formula, symmetry, theory, remark, result
Ca2AlCrO5, Pbca, ML-r2SCAN+U and HSE06, -, electronic permittivity 3.57
Ti3SiC, Cmcm, "ML-r2SCAN, from the Fermi surface", -, mean plasma frequency 3.87 eV
ZnO (0001) covered by HfGe, -, ML-r²SCAN, -, interface energy -3.18 J/m²
AlN (10-10) covered by V2H, -, ML-r2SCAN with HSE06 band edges, this method failed a lab check, electron barrier 2.43 eV